Approximate values: calculated results with some random noise added.

Based on approximate HSE06, the (0/-) defect level below the bottom of the conduction band for a defect pair of F incorporated on the O sublattice and La incorporated on the Hf sublattice in hafnium zirconium oxide HfZrO₄ (Pc, No. 7, chemically ordered alloy) is estimated at -0.1 eV.
This section concerns a defect pair of N incorporated on the O sublattice and an O vacancy defect in rutile GeO₂, whose lowest total energy found for defects 4.3 Å apart minus that of the nearest pair in the +1 charge state in approximate r2SCAN is about 0.7 eV.
Here the impurity energy at the interface relative to the Si interior for interstitial Li at the Si₀.₅Ge₀.₅/Si(001) interface (1.69×10¹⁴ atoms/cm²) (remark: the alloy is an ordered stand-in) is given by approximate r2SCAN as about -0.07 eV.
The approximate HSE06 number for the (+/-) defect level above the top of the valence band of a defect pair of Ga incorporated on the Al sublattice and a H interstitial defect in wurtzite AlN (P6₃mc, No. 186) is about 3.2 eV.
Density functional theory with approximate r2SCAN puts the (3+/0) defect level above the top of the valence band for a defect pair of Mg incorporated on the Si sublattice and a Si-on-C antisite in 4H-SiC at about 0.52 eV.
Checked the approximate r2SCAN E_bind (energy cost of separating the pair) for Al_Zr (q = -1) + Ta_Hf (q = +1) -> (Al_Zr–Ta_Hf) (q = 0) for a defect pair of Al incorporated on the Zr sublattice and Ta incorporated on the Hf sublattice in hafnium zirconium oxide HfZrO₄ (Pc, No. 7, chemically ordered alloy) and got about 0.1 eV.
In approximate HSE06, the (5+/3+) defect level above the top of the valence band associated with a defect pair of Cl incorporated on the O sublattice and Si incorporated on the Zr sublattice in monoclinic ZrO₂ (remark: Cl_O–Si_Zr(+5) can rearrange into a lower defect; Cl_O–Si_Zr(+5) may not be converged; the host may rearrange around Cl_O–Si_Zr(+3); the host may rearrange around Cl_O–Si_Zr(+5)) is 0.24 eV.
